Estimates from a network trained on simulations for materials that may not exist

crystal  space group  system  theory  result
Au6Ge3S14Sn3Zn2  No. 62  evaluated at temperature T = 300 K  ML-r2SCAN  lattice thermal conductivity κ_l in the absence of isotopic disorder 0.53 W m-1 K-1
Ba4ZnGa3  Pmm2  -  ML-HSE06  predicted band-gap energy 0.00 eV
rhombohedral Al2O3 (0001)/tetragonal Bi2O2Se (101)  -  -  ML-r2SCAN+rVV10 with HSE06 band edges  valence band offset ΔE_v (positive if lower in the substrate) -2.03 eV
BaOPt8Si4Ta2  No. 160  -  ML-r2SCAN  shear modulus 56 GPa